Estimated by a model fitted to DFT

At the ML-estimated DFT-HSE06 level, Ba on Hf's site next to interstitial O in monoclinic HfO2 (P21/c) shows a binding energy (positive if they attract) (between neutral defects) of 1.6 eV.

According to ML-predicted DFT-HSE06, a copper–copper defect pair (Cu_i–Cu_i) in 4H-SiC (P63mc, #186) (remark: shallow levels aren't counted) has a transition level above valence band (+2/0) of 1.98 eV.